Approximate values: calculated results with some random noise added.

The approximate r2SCAN+rVV10 result for the W_sep of Cmcm ZrSi2 (010)/Fm-3m PbSe (110) (remark: this method failed a lab check: work of separation) is 1.68 J/m2.
With the approximate r2SCAN+rVV10 functional, the W_sep for I4/mmm Ca4As2O(001) on P63/mmc MoTe2(0001) works out to about 0.64 J/m2.
As for P-4m2 Ga2AsP (001) [zincblende (100)]/Cmc21 SrBi2Ta2O9 (100), the W_sep with approximate r2SCAN+rVV10 comes out at about 1.14 J/m2.
If approximate r2SCAN+rVV10 is used for F-43m GaN (110)/P21/c LaTaO4 (100), the resulting W_sep is about 1.3 J/m2.
With the approximate r2SCAN+rVV10 functional, the W_sep for Pt3Sn (111) deposited on AlF3 (01−12) (remark: this method failed a lab check: a work of adhesion's change between two substrates) works out to about 0.7 J/m2.
If you need the W_sep for Pm-3m RuAl (111)/P63/mmc MoS2 (0001) (remark: this method failed a lab check: work of separation), approximate r2SCAN+rVV10 gives about 1.82 J/m2.
Based on approximate r2SCAN+rVV10, the W_sep for F-43m InAs (110)/F-43m SiC (110) is estimated at 1.9 J/m2.
In the approximate r2SCAN+rVV10 description of P63/mmc Ti (10-11)/P4/nmm Bi2OS2 (001) (remark: this method failed a lab check: work of separation), the W_sep is 4.02 J/m2.
The value we adopt for the approximate r2SCAN+rVV10 W_sep of P6422 TaSi2(0001) on R-3 ZnSnF6(01-12) (remark: this method failed a lab check: work of separation) is about 1.2 J/m2.
For the W_sep for Fm-3m LiBr (110)/C2/c Nb2O5 (100), the approximate r2SCAN+rVV10 value is about 0.34 J/m2.
